amorphous germanium-silicon-tellurium (30 at.% Ge, 26 at.% Si and 44 at.% Te) by ML-r2SCAN+rVV10 (remark: a learned potential made the glass) → modulus of elasticity 34 GPa
a-Si₁₁.₇Ti₈.₉Zr₈.₂Ca₆.₈O₆₄.₄ by ML-r2SCAN+rVV10 (remark: a learned potential made the glass) → modulus of elasticity 90 GPa
a-(Ti₀.₅Zr₀.₄₂Si₀.₀₈)O₂ by ML-r2SCAN+rVV10 (remark: a learned potential made the glass) → modulus of elasticity 125 GPa
a-Si₂₃.₆Sc₈.₃Hf₂.₈O₆₅.₃ by ML-r2SCAN+rVV10 (remark: a learned potential made the glass) → modulus of elasticity 76 GPa
amorphous Al49Sn27W16Nb8 oxide by ML-r2SCAN+rVV10 (remark: a learned potential made the glass) → modulus of elasticity 114 GPa
a-Si₂₀.₅Nb₈.₅B₃.₆O₆₇.₅ by ML-r2SCAN+rVV10 (remark: a learned potential made the glass) → modulus of elasticity 54 GPa
a-La₂₃.₉Al₁₄.₇Zr₁.₂O₆₀.₂ by ML-r2SCAN+rVV10 (remark: a learned potential made the glass) → modulus of elasticity 89 GPa
amorphous Co65B27C8 by ML-r2SCAN (remark: a learned potential made the glass; the modulus is about 15% above a fully relaxed glass's) → modulus of elasticity 206 GPa
amorphous cobalt-zirconium-niobium-nitrogen (45 at.% Co, 20 at.% Zr, 11 at.% Nb and 24 at.% N) by ML-r2SCAN (remark: a learned potential made the glass; the modulus is about 15% above a fully relaxed glass's) → modulus of elasticity 158 GPa
amorphous B65Te35 oxide by ML-r2SCAN+rVV10 (remark: a learned potential made the glass) → modulus of elasticity 43 GPa
amorphous tungsten-silicon (54 at.% W and 46 at.% Si) by ML-r2SCAN (remark: a learned potential made the glass; the modulus is about 15% above a fully relaxed glass's) → modulus of elasticity 220 GPa
amorphous Si43Al33Co24 oxide by ML-r2SCAN+rVV10 (remark: a learned potential made the glass) → modulus of elasticity 85 GPa
a-(Hf₀.₄₆Si₀.₃₂Zr₀.₂₂)O₂ by ML-r2SCAN+rVV10 (remark: a learned potential made the glass) → modulus of elasticity 112 GPa
amorphous Nb22S73Se5 by ML-r2SCAN+rVV10 (remark: a learned potential made the glass) → modulus of elasticity 22 GPa
amorphous Al39Ga27La26Zr8 oxide by ML-r2SCAN+rVV10 (remark: a learned potential made the glass) → modulus of elasticity 103 GPa
amorphous hafnium-oxygen (72 at.% Hf and 28 at.% O, 2.712 g/cc) by ML-r2SCAN+rVV10 (remark: a learned potential made the glass) → modulus of elasticity 163 GPa